Estimated by a model fitted to DFT

According to ML-estimated HSE06, the F_C substitutional defect next to the V_C defect in 3C-SiC (remark: shallow levels aren't counted) has a thermodynamic +3/+2 level above the valence band of 0.99 eV.

At the estimated HSE06 level, the Ta_Ga-Cr_i pair in hexagonal GaN (remark: shallow levels aren't counted) shows a E(+1/0) − E_VBM of 2.83 eV.

At the ML-HSE06 level, substitutional Be on the Al sublattice paired with a Be_Al substitution in α-Al2O3 shows a binding energy (positive if they attract) (Fermi level at the conduction band's bottom) of -0.5 eV.

At the estimated HSE06 level, the K_Si-Li_i pair in silicon (remark: shallow levels aren't counted) shows a transition level above valence band (0/-1) of 0.72 eV.

According to surrogate HSE06, F occupying one O site in the first coordination shell of an interstitial Fe atom in ferroelectric orthorhombic HfO2 has a neutral binding energy of 0.65 eV.